ML estimates for known or invented materials (not first-principles results).

[ML-r2SCAN with HSE06's shift] melt-quenched amorphous As0.5Te0.14Se0.36 (remark: a learned potential made the glass; this method failed a lab check): predicted Tauc gap = 1.13 eV
[ML-HSE06] LaSF in P63/mmc, (30-31) facet, from the bulk band edges: IP = 6.06 eV